Task: estimate the ML-r2SCAN+rVV10 result for P4_132 Nb3Al2C (100) on Fm-3m MgO (100), lattice match 2.
Answer: shortest interatomic distance across the interface 1.99 angstrom

Q: What does ML-r2SCAN+rVV10 give for Pm-3m CsPbF3 (110) on C2/m Ca3V2O8 (100)?
A: The shortest interatomic distance across the interface is 2.20 angstrom.

Q: What does ML-r2SCAN+rVV10 give for Fm-3m CeO2(111) on Fm-3m Cu(110)?
A: The shortest interatomic distance across the interface is 1.93 angstrom.

Q: What does ML-r2SCAN+rVV10 give for P6_3/mmc Nb2AlC (0001) on Pnma Sb2S3 (101), lattice match 2?
A: The shortest interatomic distance across the interface is 2.39 angstrom.

Q: What does ML-r2SCAN+rVV10 give for Fd-3m LaRh2(111) on I4/mcm Ba3SiO5(001)?
A: The shortest interatomic distance across the interface is 2.15 angstrom.

Task: estimate the ML-r2SCAN+rVV10 result for I4/mmm Ca4Sb2O(001) on P4/mmm MnIr(110).
Answer: shortest interatomic distance across the interface 2.71 angstrom

Task: estimate the ML-r2SCAN+rVV10 result for P6_3/mmc Mg (10-11) on P6_3mc InN (0001)A.
Answer: shortest interatomic distance across the interface 2.02 angstrom

Q: What does ML-r2SCAN+rVV10 give for Pm-3m TmIn3 (110) on Pm-3m KHgF3 (100)?
A: The shortest interatomic distance across the interface is 2.01 angstrom.

Q: What does ML-r2SCAN+rVV10 give for Im-3m W(110) on Cmcm ZrTe5(010)?
A: The shortest interatomic distance across the interface is 2.65 angstrom.

Q: What does ML-r2SCAN+rVV10 give for R-3m Bi(0001) on P-4m2 CdZnTe2(001) [zincblende (100)]?
A: The shortest interatomic distance across the interface is 2.96 angstrom.

Q: What does ML-r2SCAN+rVV10 give for Fm-3m NaI (100) on Pm-3m FeRh (110)?
A: The shortest interatomic distance across the interface is 2.83 angstrom.

Task: estimate the ML-r2SCAN+rVV10 result for F-43m ZnTe (110) on P4/nmm CaHI (001).
Answer: shortest interatomic distance across the interface 3.87 angstrom

Task: estimate the ML-r2SCAN+rVV10 result for Immm RbO (011) on Pnma BeAl2O4 (101).
Answer: shortest interatomic distance across the interface 1.74 angstrom

Task: estimate the ML-r2SCAN+rVV10 result for P4/nmm CuMnAs(110) on Pbcn AlTaO4(010).
Answer: shortest interatomic distance across the interface 2.03 angstrom

Q: What does ML-r2SCAN+rVV10 give for I-4 Cu2ZnGeTe4(001) on R-3m Bi2Te3(0001)?
A: The shortest interatomic distance across the interface is 2.71 angstrom.

Task: estimate the ML-r2SCAN+rVV10 result for Im-3m Nb (110) on Pnma LaRhO3 (100).
Answer: shortest interatomic distance across the interface 2.02 angstrom

Task: estimate the ML-r2SCAN+rVV10 result for Fm-3m RbBr(100) on F-43m BAs(100).
Answer: shortest interatomic distance across the interface 3.53 angstrom

Q: What does ML-r2SCAN+rVV10 give for I-4 Ti3Ge (100) on Cmcm HfSi2 (010)?
A: The shortest interatomic distance across the interface is 2.47 angstrom.

Q: What does ML-r2SCAN+rVV10 give for Cmcm CaAg(001) on P63/mmc InSe(0001)?
A: The shortest interatomic distance across the interface is 2.71 angstrom.

Task: estimate the ML-r2SCAN+rVV10 result for P-3m1 TiTe2(0001) on P4/nmm LaCuOSe(101), fit 2.
Answer: shortest interatomic distance across the interface 2.90 angstrom

Task: estimate the ML-r2SCAN+rVV10 result for P6_3/mmc V2GaC (0001) on P6_3mc CdTe (10-10).
Answer: shortest interatomic distance across the interface 2.65 angstrom

Task: estimate the ML-r2SCAN+rVV10 result for Fm-3m Au (100) on Fm-3m LiI (110).
Answer: shortest interatomic distance across the interface 2.76 angstrom

Q: What does ML-r2SCAN+rVV10 give for Fm-3m GeTe (100) on P-3m1 HfSe2 (0001)?
A: The shortest interatomic distance across the interface is 3.41 angstrom.

Task: estimate the ML-r2SCAN+rVV10 result for R-3c Zr3O(0001) on F-43m BAs(110).
Answer: shortest interatomic distance across the interface 2.35 angstrom